Approximate values: calculated results with some random noise added.

Approximate r²SCAN puts the lowest energy found relative to the nearest pair (charge -3, 4.47 Å apart) for a defect pair of a C substitutional on O and an Y substitutional on Hf in o-HfO2 (No. 29) at about -0.7 eV.
The short answer is that the approximate r²SCAN lowest energy found relative to the nearest pair (charge 0, 4.91 Å apart) for a defect pair of a F substitutional on O and a Ga substitutional on Zr in monoclinic ZrO2 is 0.41 eV.
With the approximate r²SCAN functional, the lowest energy found relative to the nearest pair (charge 0, 3.85 Å apart) for a defect pair of a substitutional Al impurity and a substitutional As impurity in Si-I works out to 0.54 eV.
Estimated lowest energy found relative to the nearest pair (charge -1, 3.74 Å apart) for a defect pair of an As substitutional on N and a Be substitutional on Ga in wurtzite GaN (remark: As_N–Be_Ga can rearrange into a lower defect) (approximate r²SCAN): 0.3 eV.
Going by approximate r²SCAN, the lowest energy found relative to the nearest pair (charge +2, 4.36 Å apart) for a defect pair of a B substitutional on C and a Cl substitutional on C in 4H-SiC (No. 186) should be 0.72 eV.
Using approximate r²SCAN, we find that the lowest energy found relative to the nearest pair (charge -3, 4.37 Å apart) for a defect pair of a Li substitutional on Al and a Mg substitutional on Al in wurtzite AlN (No. 186) is -0.45 eV.
Method: approximate r²SCAN; property: lowest energy found relative to the nearest pair (charge +2, 4.91 Å apart); structure: a defect pair of a F substitutional on O and a F substitutional on O in tetragonal HfSiO4 (No. 141); value: -0.13 eV.
In this work, the lowest energy found relative to the nearest pair (charge +2, 5.67 Å apart) for a defect pair of an O substitutional on As and a Te substitutional on As in zinc-blende GaAs (No. 216) at the approximate r²SCAN level is about -0.1 eV.
The approximate r²SCAN number for the lowest energy found relative to the nearest pair (charge -2, 4.04 Å apart) of Li on Zn's site next to N on O's site in InGaZnO4 (P2/m, an ordered alloy) is about -0.3 eV.
Estimated lowest energy found relative to the nearest pair (charge -1, 3.57 Å apart) for C on O's site next to Ge on Ga's site in β-Ga2O3 (C2/m) (approximate r²SCAN): 1.1 eV.
What does approximate r²SCAN give for the lowest energy found relative to the nearest pair (charge +2, 4.67 Å apart) of a defect pair of a F substitutional on O and a F substitutional on O in monoclinic HfZrO4 (hafnium zirconium oxide) (No. 7, chemically ordered alloy)? 0.00 eV.
Entry for a defect pair of a Li substitutional on Zn and a N substitutional on O in monoclinic InGaZnO4 (indium gallium zinc oxide) (No. 10, chemically ordered alloy): approximate r²SCAN lowest energy found relative to the nearest pair (charge -2, 4.04 Å apart) = -0.40 eV.
For the lowest energy found relative to the nearest pair (charge -1, 4.1 Å apart) for Ga on Al's site next to N on O's site in theta-Al2O3 (C2/m), the approximate r²SCAN value is 0.3 eV.
In this work, the lowest energy found relative to the nearest pair (charge 0, 3.08 Å apart) for a defect pair of a S substitutional on N and a Zn substitutional on Al in wurtzite AlN at the approximate r²SCAN level is about 0.38 eV.
